Output of a DFT surrogate for possibly hypothetical materials (not calculations):

crystal	symmetry	functional	ΔHf [eV per atom]
Pd₃B	R-3c	ML-DFT-r2SCAN	-0.2
Ba2Ge4Te3S7	C2/c	ML-r2SCAN+rVV10	-0.9
Mg₂Sr₂Li₅O₂F₉	P4mm	ML-DFT-r2SCAN	-3.4
Au₂Mg₉Ca	I4₁/amd	ML-DFT-r2SCAN	-0.3
Rh₄Ag₅Mg₁₁La₃	Pbam	ML-DFT-r2SCAN	-0.4
AgCu2AsS4	I-4	ML-HSEsol	-0.2
Mg2Co2Ga	Immm	ML-DFT-r2SCAN	0.0
Ni₆Ga₂CN₃	I4/mmm	ML-r2SCAN+rVV10	0.0
Ni₆CaB₆	Immm	ML-DFT-r2SCAN	-0.3
In₃K₂RbO₆	P-3m1	ML-DFT-r2SCAN	-1.8
Ra₂OSe	Pnma	ML-r2SCAN+rVV10	-2.4
Te₄Ir₂Cu₃	P-3m1	ML-DFT-r2SCAN	0.0